At the ML model of a dielectric-dependent hybrid + SOC level, LaGa0.75Sc0.25O3/BaSnO3 on Ba0.5Pb0.5TiO3(001) (remark: this method failed a lab check) shows a hole barrier from LaGa₀.₇₅Sc₀.₂₅O₃ into BaSnO₃ of 0.65 eV.

At the ML-r2SCAN+rVV10 level, an Ag(001) coating on Nb-terminated aluminium diboride-structured NbB₂(0001) (remark: this method failed a lab check) shows a reversible work per unit area to separate the interface into two free surfaces of 3.21 J m⁻².